Estimated by a model fitted to DFT

estimated r2SCAN+rVV10 gives P4/mmm TiAl(110) on R-3m TlBiS2(10-11) (remark: this method failed a lab check: work of separation) an ideal work of separation of 1.72 J m-2.